hexagonal magnesium oxide (MgO) (space group P6₃mc, no. 186), hydrogen in an interstitial position (Hᵢ) by ML-HSE (remark: further charges may be stable) → transition level above valence band (0/-1) 4.37 eV
tetragonal BeSnAs₂ (space group I4̄2d, no. 122), niobium-on-tin substitution (Nb_{Sn}) by ML-HSE (remark: further charges may be stable) → transition level above valence band (0/-1) 0.76 eV
monoclinic TlCuFe₂Se₂S₂ (space group Pm, no. 6), selenium vacancy defect (Vac_{Se}) by ML-HSE (remark: further charges may be stable) → transition level above valence band (0/-1) 1.27 eV
Ag2CdSiTeS3 (space group Cm), Al on Si's site by ML-r2SCAN+rVV10 with HSE06 band edges (remark: further charges may be stable) → transition level above valence band (0/-1) 0.10 eV
rhombohedral RbRhSeS (space group R3m, no. 160), nitrogen-on-sulfur substitution (N_{S}) by ML-HSE (remark: further charges may be stable) → transition level above valence band (0/-1) 1.02 eV
orthorhombic CsNb₄Br₁₁ (space group Pmma, no. 51), selenium-on-bromine substitution (Se_{Br}) by ML-r2SCAN+rVV10 with HSE06 band edges (remark: further charges may be stable) → transition level above valence band (0/-1) 0.88 eV
triclinic Ca₅Al₂Si₃As₁₂ (space group P1̄, no. 2), arsenic vacancy defect (Vac_{As}) by ML-r2SCAN with HSE06 band edges (remark: further charges may be stable) → transition level above valence band (0/-1) 0.97 eV
trigonal MgCdTe₂ (space group P3m1, no. 156), cadmium-on-tellurium antisite (Cd_{Te}) by ML-HSE (remark: further charges may be stable) → transition level above valence band (0/-1) 2.03 eV
orthorhombic Ba₅Sb₄ (space group Cmce, no. 64), germanium-on-antimony substitution (Ge_{Sb}) by ML-r2SCAN+rVV10 with HSE06 band edges (remark: further charges may be stable) → transition level above valence band (0/-1) 0.13 eV
triclinic ZnGa₃ON₃ (space group P1, no. 1), copper-on-zinc substitution (Cu_{Zn}) by ML-r2SCAN with HSE06 band edges (remark: further charges may be stable) → transition level above valence band (0/-1) 2.09 eV
ZnAl2TeSe3 (space group P1), Li on Zn's site by ML-HSE (remark: further charges may be stable) → transition level above valence band (0/-1) 0.41 eV
CuZn3InS5 (space group P1), Li on Zn's site by ML-r2SCAN with HSE06 band edges (remark: further charges may be stable) → transition level above valence band (0/-1) 0.17 eV